ML estimates for possibly hypothetical materials (not calculations):

Formula & Space group & System & Functional & Remark & Acceptor level (0/-) above E$_v$ [eV] \\
\hline
Sr$_2$CaP$_2$ & Ibam, no. 72 & I-on-Ca substitution ($\mathrm{I_{Ca}}$) & ML-r2SCAN+rVV10 with HSE06 band edges & further charges may be stable & 1.01 \\